Surrogate-model predictions

surrogate HSE06 hybrid DFT predicts that a pair made of Sc replacing Ga and As replacing Zn in IGZO [P2/m] (ordered mixed crystal) (remark: shallow levels aren't counted) has a transition level ε(+2/+1) measured from the VBM of 1.79 eV.
ML-HSE06 hybrid DFT gives Ag on Si's site next to Al on Si's site in α-quartz SiO2 [P3221] an E_bind (p-type limit, EF = Ev, energy released on pairing) of 0.87 eV.
ML-predicted HSE06 hybrid DFT predicts that Bi on Si's site next to interstitial Co in diamond cubic Si [Fd-3m] (remark: shallow levels aren't counted) has a transition level ε(+2/+1) measured from the VBM of 0.71 eV.
ML-HSE06 hybrid DFT gives migration of the Sb_Ge–V_Ge pair in diamond-cubic germanium [Fd-3m] (singly negative) a migration barrier of 0.95 eV.
surrogate HSE06 hybrid DFT gives Si on C's site next to interstitial Cr in 4H-SiC [P63mc] an E_bind ((Si_C-Cr_i)^{0} from Si_C^{0} + Cr_i^{0}, energy released on pairing) of 0.6 eV.
surrogate HSE06 hybrid DFT predicts that a pair made of Be replacing Ga and B replacing Ga in beta-gallia [C2/m] (remark: shallow levels aren't counted) has a transition level ε(0/−1) measured from the VBM of 1.37 eV.
ML-r2SCAN meta-GGA predicts that migration of the K_Si–V_Si pair in fluorite-type nickel disilicide [Fm-3m] has a migration barrier of 2.07 eV.
surrogate r2SCAN meta-GGA gives migration of the O_Te–V_Te pair in zinc blende ZnTe [F-43m] (doubly negative) a migration barrier of 2.15 eV.